ML-DFT (r2SCAN) gives V2Fe9Cu6Ni8Rh3 [P4/mmm] a plasma frequency of 3.50 eV.
ML-DFT (r2SCAN) gives orthorhombic SrCa₂Nb₃O₉ [Imma, #74] a plasma frequency of 4.02 eV.
ML-DFT (r2SCAN) gives monoclinic Ce₄Zn₃Ga₄Sn [C2/c, #15] a plasma frequency of 1.63 eV.
ML-DFT (r2SCAN) predicts that monoclinic Zn₃Ga₆Cu₁₆Pd₇ [Cm, #8] has a plasma frequency of 5.95 eV.
ML-DFT (r2SCAN) predicts that orthorhombic Sc₈Sn₃GeP₄ [Cmcm, #63] has a plasma frequency of 2.88 eV.
ML-DFT (r2SCAN) gives tetragonal Ca₂Zr₃GaNiP₃Ir₄ [P4̄m2, #115] a plasma frequency of 2.81 eV.
ML-DFT (r2SCAN) predicts that tetragonal CaIrZn₃ [P4/nmm, #129] has a plasma frequency of 4.48 eV.
ML-DFT (r2SCAN) gives HfMo6Si6 [P6/mmm] a plasma frequency of 3.33 eV.
ML-DFT (r2SCAN) gives orthorhombic Ba₂Mn₆Sn₃Pt [Ama2, #40] a plasma frequency of 1.58 eV.
ML-DFT (r2SCAN) predicts that trigonal SrMgBa₂Ga₂ [P3̄m1, #164] has a plasma frequency of 2.33 eV.
ML-DFT (r2SCAN) predicts that rhombohedral Hf₂Ta₈Nb₂Ga₂Co₉Mo [R3m, #160] has a plasma frequency of 2.04 eV.
ML-DFT (r2SCAN) gives hexagonal Zr₃Co₂PdAl₃ [P6̄2m, #189] a plasma frequency of 2.76 eV.
ML-r2SCAN+U predicts that orthorhombic In₂Ra₂At₇ [Cmmm, #65] has a plasma frequency of 1.66 eV.
ML-DFT (r2SCAN) gives orthorhombic Y₄Cu₃Ga [Pmm2, #25] a plasma frequency of 3.02 eV.
ML-DFT (r2SCAN) predicts that Zr2Fe12Ge7 [P-6] has a plasma frequency of 1.65 eV.
ML-DFT (r2SCAN) predicts that monoclinic AlZr₃GeSiSe₃ [Pm, #6] has a plasma frequency of 2.87 eV.
ML-DFT (r2SCAN) gives Y2Zr6Sc6ZnCu4 [P-42m] a plasma frequency of 2.11 eV.
ML-r2SCAN+rVV10 predicts that Ba8Bi5S [I-4] has a plasma frequency of 1.25 eV.
ML-DFT (r2SCAN) predicts that orthorhombic RhCu₂Al₄ [Cmmm, #65] has a plasma frequency of 5.36 eV.
ML-DFT (r2SCAN) predicts that CaTh3N4 [Pm-3m] has a plasma frequency of 4.79 eV.
ML-DFT (r2SCAN) gives monoclinic TaBRh₃C₆ [C2/m, #12] a plasma frequency of 3.63 eV.
ML-DFT (r2SCAN) gives orthorhombic MgIr₄P₂ [Iba2, #45] a plasma frequency of 2.75 eV.
ML-DFT (r2SCAN) predicts that trigonal Ti₈Tc₃P₂ [P3̄m1, #164] has a plasma frequency of 2.25 eV.
ML-DFT (r2SCAN) gives tetragonal Ti₃ZnGe₄Sb₃W [P4/nmm, #129] a plasma frequency of 2.84 eV.